Estimated by a model fitted to DFT

Cmcm YSi(111) on P-62m Pd2Ge(10-10) by estimated r²SCAN+rVV10 => interface separation energy 2.8 J m-2
Fm-3m Yb(100) on P-6m2 WC(10-10) by estimated r²SCAN+rVV10 => interface separation energy 2.89 J m-2
P63/mmc NiSb(10-11) on P21/c NdS2(100) by estimated r²SCAN+rVV10 (remark: this method failed a lab check: work of separation) => interface separation energy 1.4 J m-2
Ru$_5$Si$_3$(110)/CaMg$_2$Sb$_2$(0001) by estimated r²SCAN+rVV10 (remark: this method failed a lab check: work of separation) => interface separation energy 2.37 J m-2
LaOF(001)/MnO(100) by estimated r²SCAN+rVV10 => interface separation energy 1.13 J m-2
PrPt$_2$(100)/NaScO$_2$(0001) by estimated r²SCAN+rVV10 (remark: this method failed a lab check: work of separation) => interface separation energy 1.41 J m-2
Rb$_2$TeCl$_6$(110)/CuGaS$_2$(110) by estimated r²SCAN+rVV10 => interface separation energy 0.35 J m-2
P63/mmc Os(10-10) on P63/mmc Re(10-10) by estimated r²SCAN+rVV10 => interface separation energy 7.63 J m-2